Estimated by a model fitted to DFT

Calculations on WC-type MoP (10-10) on top of L12 CuAu3 (110) with surrogate r2SCAN+rVV10 yield a work of separation of 2.21 J/m².

Calculations on MAX-phase Ti2GaN (0001) on top of trigonal Sb2Te (0001) with surrogate r2SCAN+rVV10 yield a work of separation of 2.21 J/m².

Calculations on hexagonal NdGa2 (0001) on top of cubic ScNiSb (110) with surrogate r2SCAN+rVV10 (remark: this method failed a lab check: work of separation) yield a work of separation of 2.16 J/m².

With surrogate r2SCAN+rVV10, we obtain for hexagonal Hf (10-11) on top of hexagonal Sr (0001) a work of separation of 1.68 J/m².

With surrogate r2SCAN+rVV10, we obtain for cubic HfN (100) on top of orthorhombic Zr2Se (010) a work of separation of 2.1 J/m².

With surrogate r2SCAN+rVV10, we obtain for a Ti (0001)/CaTiO3 (100) stack (remark: this method failed a lab check: a work of adhesion's change between two substrates) a work of separation of 2.78 J/m².

Calculations on hexagonal TaB2 (10-11) on top of orthorhombic TlF3 (010) with surrogate r2SCAN+rVV10 (remark: this method failed a lab check: work of separation) yield a work of separation of 2.54 J/m².

With surrogate r2SCAN+rVV10, we obtain for cubic Ir (111) on top of orthorhombic Mo2C (101) a work of separation of 4.64 J/m².